| Compound | Symmetry | Case | Functional | Remark | Result |
|---|---|---|---|---|---|
| CsPaSe₃ | Pm3̄m, No. 221 | - | ML-r2SCAN+rVV10 | - | shear modulus G 30.1 GPa |
| BErH₆ | Pmmn, No. 59 | - | ML-r2SCAN+rVV10 | - | formation enthalpy -0.39 eV atom⁻¹ |
| Hf₃InRu₄ | R3̄m, No. 166 | (011̄5) face | ML-DFT (r2SCAN) | - | surface energy 2.54 J/m2 |
| Cl₄InKMn | P2₁/m, No. 11 | - | ML-r2SCAN+U+rVV10 | - | CBM effective mass 1.27 mₑ |
| H₁₅C₁₄SN₃O₅ | P1̄, No. 2 | - | ML-DFT (r2SCAN) | - | optical dielectric constant 3.05 |
| ordered ZnZr₀.₂₅Ti₀.₇₅O₃ | I4mm, No. 107 | point defect v(Zn)⁰, Zn-rich | ML-DFT (r2SCAN) | - | defect formation enthalpy ΔH_f 5.46 eV |
| calcium indate | Fd3̄m, No. 227 | point defect N(O) | ML-r2SCAN with HSE06 band edges | further charges may be stable | (+1/0) charge transition level above the VBM 1.06 eV |
| glassy BNO (atomic ratio B:N:O = 51:45:4, 3.077 g/cc) | - | - | ML-r2SCAN+rVV10 | a learned potential made the glass | modulus of elasticity 502 GPa |
| glassy Si–Sc–O (27.9 at.% Si, 6.5 at.% Sc and 65.6 at.% O) | - | - | ML-r2SCAN+rVV10 | a learned potential made the glass | dens. 2.46 g/cm³ |
| B₃Ni₅ | Amm2, No. 38 | - | ML-DFT (r2SCAN) | - | shear modulus G 99 GPa |
| La₂Ni₂Sn₃ | Cm, No. 8 | - | ML-DFT (r2SCAN) | - | predicted band gap E_g 0.00 eV |
| glassy Sn–Ti–O (25.7 at.% Sn, 7.7 at.% Ti and 66.7 at.% O) | - | - | ML-r2SCAN+rVV10 | a learned potential made the glass | dens. 6.04 g/cm³ |
| BaCu₃O₁₂Pd₄ | Im3̄, No. 204 | point defect v(Ba)⁰, Ba-rich | ML-DFT (r2SCAN) | - | defect formation enthalpy ΔH_f 7.98 eV |
| In₃Pb₄Y | C2/m, No. 12 | (311̄) face | ML-DFT (r2SCAN) | - | surface energy 0.42 J/m2 |
| PbTa₃ | R3m, No. 160 | - | ML-PBEsol + SOC | - | ρ(300 K) 133 μΩ·cm |
| glassy Mg–Hf–Zr–O (40.2 at.% Mg, 4.2 at.% Hf, 2.3 at.% Zr and 53.3 at.% O) | - | - | ML-r2SCAN+rVV10 | a learned potential made the glass | dens. 4.00 g/cm³ |